* LaMgFe11 [C2/m]: ML-DFT (r2SCAN) first (lowest) plasmon energy 11.0 eV
* Ni2InHf6Te2 [Fm-3m, No. 225]: ML-r²SCAN+rVV10 first (lowest) plasmon energy 16.9 eV
* Ti3Zr3NaKSe6S6 [P-3m1, No. 164]: ML-r²SCAN+rVV10 first (lowest) plasmon energy 1.4 eV
* NbMgY3As3S9 [P3, No. 143]: ML-DFT (r2SCAN) first (lowest) plasmon energy 17.8 eV
* ScRh5 [Cmmm]: ML-DFT (r2SCAN) first (lowest) plasmon energy 9.4 eV
* HHfVS3 [Pmma, No. 51]: ML-r²SCAN+rVV10 first (lowest) plasmon energy 19.2 eV
* Mn20Sb6Pd4Se5S3O2 [C2/m, No. 12]: ML-r²SCAN+rVV10 first (lowest) plasmon energy 17.0 eV
* CuY2Si [R3m, No. 160]: ML-r²SCAN+rVV10 first (lowest) plasmon energy 13.9 eV
* V2Fe9Cu2Ni9 [P-43m]: ML-DFT (r2SCAN) first (lowest) plasmon energy 11.1 eV
* PdSc3Ca [Cmmm, No. 65]: ML-DFT (r2SCAN) first (lowest) plasmon energy 11.3 eV
* SrZr8FeMo2N14 [P4/mmm]: ML-DFT (r2SCAN) first (lowest) plasmon energy 12.2 eV
* Fe8P7S [P-3, No. 147]: ML-DFT (r2SCAN) first (lowest) plasmon energy 22.3 eV
* Al2Cu3Pd4 [P-3m1, No. 164]: ML-DFT (r2SCAN) first (lowest) plasmon energy 15.2 eV
* Mn [Fm-3m]: ML-DFT (r2SCAN) first (lowest) plasmon energy 12.5 eV
* Al3ZnCu2PdRh [R3m, No. 160]: ML-DFT (r2SCAN) first (lowest) plasmon energy 17.3 eV
* InIrWSc2 [P4/nmm, No. 129]: ML-DFT (r2SCAN) first (lowest) plasmon energy 13.7 eV
* Au7HgAl24 [P4mm, No. 99]: ML-DFT (r2SCAN) first (lowest) plasmon energy 15.4 eV
* Ru3Cu2 [I4/mmm, No. 139]: ML-DFT (r2SCAN) first (lowest) plasmon energy 11.1 eV
* Ga4NiY [Pmma, No. 51]: ML-DFT (r2SCAN) first (lowest) plasmon energy 14.7 eV
* Ga2Ti5Sc10Se14 [Cmce, No. 64]: ML-DFT (r2SCAN) first (lowest) plasmon energy 18.4 eV
* NiZn2Cu6 [Immm, No. 71]: ML-DFT (r2SCAN) first (lowest) plasmon energy 11.0 eV
* Ga2Ag [P4/nmm, No. 129]: ML-DFT (r2SCAN) first (lowest) plasmon energy 12.6 eV
* Si5AlGa4 [C2/m, No. 12]: ML-DFT (r2SCAN) first (lowest) plasmon energy 16.2 eV
* La4InGe [F-43m]: ML-DFT (r2SCAN) first (lowest) plasmon energy 11.4 eV
* CuRu2Hf3 [P4/mmm, No. 123]: ML-DFT (r2SCAN) first (lowest) plasmon energy 14.0 eV
* Pd2Y [P6/mmm, No. 191]: ML-DFT (r2SCAN) first (lowest) plasmon energy 8.5 eV
* V3Ni3SbPdF4 [I-4, No. 82]: ML-DFT (r2SCAN) first (lowest) plasmon energy 11.8 eV
* SnScS [P4/nmm, No. 129]: ML-r²SCAN+rVV10 first (lowest) plasmon energy 16.7 eV
* Fe4TiB4 [Pma2, No. 28]: ML-DFT (r2SCAN) first (lowest) plasmon energy 22.7 eV
* Zn2Ni2Nb [Cmmm, No. 65]: ML-DFT (r2SCAN) first (lowest) plasmon energy 13.8 eV
* IrCu26Zn2Mn3La2 [Pmmm, No. 47]: ML-DFT (r2SCAN) first (lowest) plasmon energy 10.7 eV
* Sr3Al3Cu13Si4Sn [P-4m2, No. 115]: ML-DFT (r2SCAN) first (lowest) plasmon energy 13.9 eV